Surrogate-model predictions

Fd-3m YNi2(111) on Pmmn Cu3Al(021); ML-predicted r2SCAN+rVV10; interfacial work of separation 3.23 J m⁻²
cubic NiMnSb(100) on top of tetragonal TiSb2(110); ML-predicted r2SCAN+rVV10; interfacial work of separation 2.54 J m⁻²
P6/mmm SrAg5(0001) on P-62m Pd2Si(0001); ML-predicted r2SCAN+rVV10; interfacial work of separation 2.38 J m⁻²
orthorhombic HfGe2(010) on top of cubic CaSe(100); ML-predicted r2SCAN+rVV10 (remark: this method failed a lab check: work of separation); interfacial work of separation 0.56 J m⁻²
F-43m AgI(100) on Pnma BiF3(010); ML-predicted r2SCAN+rVV10; interfacial work of separation 0.24 J m⁻²
I4/mcm Hf2Si(101) on I-42m Cu2ZnGeSe4(101); ML-predicted r2SCAN+rVV10 (remark: this method failed a lab check: work of separation); interfacial work of separation 2.72 J m⁻²
Fd-3m Y2Ti2O7(100) on Pnnm FeSe2(010); ML-predicted r2SCAN+rVV10; interfacial work of separation 0.8 J m⁻²
orthorhombic NiB(010) on top of cubic MgAl2O4(100); ML-predicted r2SCAN+rVV10 (remark: this method failed a lab check: work of separation); interfacial work of separation 0.93 J m⁻²
cubic UO3(110) on top of cubic CdS(110); ML-predicted r2SCAN+rVV10; interfacial work of separation 0.96 J m⁻²
cubic Au(100) on top of cubic Nb3Pt(100); ML-predicted r2SCAN+rVV10; interfacial work of separation 3.82 J m⁻²
hexagonal Zr5Si3(10-10) on top of cubic NbN(100); ML-predicted r2SCAN+rVV10; interfacial work of separation 3.16 J m⁻²
tetragonal AgGaS2(101) on top of cubic AlSb(110); ML-predicted r2SCAN+rVV10; interfacial work of separation 0.89 J m⁻²
hexagonal Ru(0001) on top of cubic GaP(100); ML-predicted r2SCAN+rVV10 (remark: this method failed a lab check: work of separation); interfacial work of separation 3.54 J m⁻²
tetragonal Mo2B(101) on top of tetragonal In(101); ML-predicted r2SCAN+rVV10; interfacial work of separation 2.81 J m⁻²
hexagonal WC(11-20) on top of cubic NdHg(100); ML-predicted r2SCAN+rVV10; interfacial work of separation 3.38 J m⁻²
hexagonal Mg(0001) on top of tetragonal Mn2Au(110); ML-predicted r2SCAN+rVV10; interfacial work of separation 1.99 J m⁻²